compound	space group	theory	interband ε2 (1.5 eV)
tetragonal SrCa2LaPd intermetallic	P4/mmm	ML-r2SCAN meta-GGA	15.9
cubic GaAl7 intermetallic	Fm-3m	ML-r2SCAN meta-GGA	36.0
orthorhombic Th3Ru intermetallic	Cmcm	ML-r2SCAN meta-GGA	40.3
tetragonal CaMg14Hf intermetallic	P4/mmm	ML-r2SCAN meta-GGA	33.8
PtSi2Al8	C2/m	ML-r2SCAN meta-GGA	40.8
monoclinic Ca2PdScO6 (calcium palladium scandium oxide)	P21/c	ML-r2SCAN meta-GGA	1.06
Y2Pd5Al	Pbam	ML-r2SCAN meta-GGA	22.1
cubic MgGaCoRu intermetallic	F-43m	ML-r2SCAN meta-GGA	24.1
orthorhombic Sr3Sc3Al21Ga8Au15	Imm2	ML-r2SCAN meta-GGA	22.8
cubic BaPdAgZn intermetallic	F-43m	ML-r2SCAN meta-GGA	13.8
tetragonal SrIrZnGaSn	P4/nmm	ML-r2SCAN meta-GGA	21.7
tetragonal La2Pt3Al4Ge (lanthanum platinum aluminum germanide)	P-4m2	ML-r2SCAN meta-GGA	21.1
monoclinic Y2N3 (yttrium nitride)	P2	ML-r2SCAN meta-GGA	6.04
Ca4Al2Bi	Cmcm	ML-r2SCAN meta-GGA	17.5
tetragonal RhCu6Au intermetallic	P4/mmm	ML-r2SCAN meta-GGA	28.4
orthorhombic Pt3NiZn4 intermetallic	Pmmm	ML-r2SCAN meta-GGA	17.4
orthorhombic Sc2Ru4GeSi	Amm2	ML-r2SCAN meta-GGA	17.6
rhombohedral Ba3Pd2Mg7 intermetallic	R-3m	ML-r2SCAN meta-GGA	15.3
Sc6MnFe2Ge3C3	I-42m	ML-r2SCAN meta-GGA	20.0
orthorhombic TeCaPdCu	Amm2	ML-r2SCAN meta-GGA	8.4
hexagonal Ta2TiZn6Cu10Ir2	P-6m2	ML-r2SCAN meta-GGA	31.3
Ir3Cu	R-3m	ML-r2SCAN meta-GGA	39.4
tetragonal CuNiRh4Ga2 intermetallic	P4/mmm	ML-r2SCAN meta-GGA	31.7
trigonal ScMn5Mg7 intermetallic	P3112	ML-r2SCAN meta-GGA	25.4
rhombohedral La2NiIr3 intermetallic	R-3m	ML-r2SCAN meta-GGA	42.6
orthorhombic MgRhIn3 intermetallic	Cmcm	ML-r2SCAN meta-GGA	30.7
tetragonal LaZnPt2Ge2 (lanthanum zinc platinum germanide)	P4mm	ML-r2SCAN meta-GGA	16.8
Sc4GeCu3	R-3m	ML-r2SCAN meta-GGA	13.2
monoclinic Y5O2 (yttrium oxide)	C2/c	ML-r2SCAN meta-GGA	15.3
V3GaCuRhAu	P4/nmm	ML-r2SCAN meta-GGA	30.7
orthorhombic Cu2PtGa intermetallic	Pmmn	ML-r2SCAN meta-GGA	15.9
La4CAsSe2	P2/m	ML-r2SCAN meta-GGA	3.24